Estimated by a model fitted to DFT

4H-carborundum [P63mc], sulfur incorporated on the carbon sublattice adjacent to arsenic incorporated on the silicon sublattice (SC–AsSi)
functional: ML-estimated HSE
binding energy (positive if they attract) (As_Si(+1) + S_C(+2) → As_Si–S_C(+3)): -1.49 eV